Machine-learning estimates, not calculations

cubic PdCu3(110) on a cubic VN(100) substrate was studied in ML-estimated r²SCAN+rVV10, where its work of separation equals 2.12 J/m².

Within ML-estimated r²SCAN+rVV10, cubic HfN(100) on a tetragonal NiF2(110) substrate (remark: this method failed a lab check: work of separation) is found to have a work of separation of 1.56 J/m².